Surrogate-model predictions

* zirconium silicate (I41/amd, #141), Se–vacancy pair moving on the O sublattice, zircon-type, neutral: ML-estimated r²SCAN migration barrier 4.03 eV
* nickel (Fm-3m, #225), Ru–vacancy pair moving on the Ni sublattice, fcc: estimated r²SCAN migration barrier 1.42 eV
* diamond-cubic Ge (Fd-3m), As on Ge's site next to Zn on Ge's site: ML-predicted HSE06 binding energy (positive if they attract) (As_Ge(+1) + Zn_Ge(-2) → As_Ge–Zn_Ge(-1)) 0.87 eV
* β-gallium oxide, Fe–Si defect pair (Fe_Ga–Si_Ga): estimated HSE06 (remark: shallow levels aren't counted) transition level above valence band (+2/+1) 0.39 eV
* cubic gallium phosphide, As–Mg defect pair (As_Ga–Mg_Ga): ML-predicted HSE06 binding energy (positive if they attract) (Fermi level at the valence band's top) 0.73 eV
* baddeleyite-type hafnium oxide, Co–F defect pair (Co_i–F_i): surrogate HSE06 binding energy (positive if they attract) (Co_i(+2) + F_i(-1) → Co_i–F_i(+1)) 0.79 eV
* rhombohedral perovskite lanthanum aluminate, Si–Ta defect pair (Si_La–Ta_La): ML-predicted HSE06 binding energy (positive if they attract) (Si_La(-1) + Ta_La(0) → Si_La–Ta_La(-1)) 0.71 eV
* 2H-MoS2 (P63/mmc), In on Mo's site next to interstitial Li: ML-estimated HSE06 binding energy (positive if they attract) (Fermi level at mid-gap) 0.83 eV